The (0001) surface of FrPaAs2 [R-3m] was studied in ML-r²SCAN+rVV10, where its valence band maximum below the vacuum level equals 1.60 eV.
La₂Sc₂V₄Zn₂Ga₅ [R3m, rhombohedral] was studied in ML-DFT (r2SCAN), where its predicted energy gap equals 0.00 eV.
Within ML-DFT (r2SCAN), In₂ZrAg [R32, rhombohedral] is found to have an intraband plasma frequency of 3.82 eV.
the a-Al₂O₃/Cr₃Ag interface was studied in ML-DFT (r2SCAN) (remark: a learned potential made the glass; this method failed a lab check), where its effective workfunction Φ_eff equals 4.01 eV.
Within ML-r²SCAN+rVV10, a neutral Ga vacancy in Sr2Ga3Ge [Fmmm] (Ga-rich) is found to have a ΔEf of 1.79 eV.
TaTl₃Te₄ [I-43m, cubic] was studied in ML-r²SCAN+rVV10, where its me* equals 0.86 mₑ.
Within ML-r²SCAN+rVV10, non-crystalline Si-La-O-N (cation ratio Si:La = 65:35, N/(N+O) = 0.45) (remark: a learned potential made the glass) is found to have a Young's modulus E of 108 GPa.
the a-HfSiO₄/WNb interface was studied in ML-DFT (r2SCAN) (remark: a learned potential made the glass; this method failed a lab check), where its effective workfunction Φ_eff equals 4.10 eV.